Calculated results with some random noise added

compound	system	functional	binding energy evaluated at mid-gap [eV]
monoclinic HfO2	Ba on Hf's site next to Ba on Hf's site	approximate HSE06	0.18